1. SrZnSn2 (001) surface (P21/m): an ML model of the study of adsorption in HSE06 (starting from r2SCAN's structures) sulfur adsorption energy calculated with the HSE06 hybrid functional -1.2 eV
2. γ-K2CO3: ML-HSE06 high-frequency dielectric constant 2.2
3. Ca2Rh3PdAs4 (P-4m2): ML-r²SCAN bulk modulus K 121 GPa
4. YYb5 (P4/mmm): ML-r²SCAN plasma frequency ωp 2.1 eV
5. bilayer ZnAl2S4: ML-r2SCAN+rVV10 (remark: this method failed a lab check) reversible work of separation per unit interface area 0.45 J/m^2
6. Rb3Sc2Cr3F16 (P21): ML-r2SCAN+U enthalpy of formation -3.4 eV atom⁻¹
7. amorphous Al54La22Nb18Sn6 oxide: ML-r2SCAN+rVV10 (remark: a learned potential made the glass) formation energy -3.2 eV atom⁻¹
8. SbYS3 (Pnma): ML-HSE06+D3 enthalpy of formation -1.3 eV atom⁻¹